Estimates, from a fitted model

Columns: ML-estimated elastic stiffness constant C44 [GPa]; ML-estimated bulk modulus [GPa]
Dy2OsAl4Si2 | 65 110
TaFeRh | 99 240
AlMnCu | 75 100
ScO12 | 6.4 14
In0.84Se0.1Te0.9 | 16.1 31
Nb5Rh | 44.5 200
In0.86Bi0.14 (No. 139) | 9.7 39
Al0.665B0.285O | 80 150
V0.85Hf0.15 | 37.1 140
NaHgI2 | 5.1 15
PrSeF | 48.1 90
YV2B2N (No. 139) | 130 200
Cd2Sn | 16.2 46
Cs2Rb2SrBr6 | 4.81 13
KBaF3 | 15.2 40
C0.82Hf0.96Zr0.04 (No. 225) | 155 220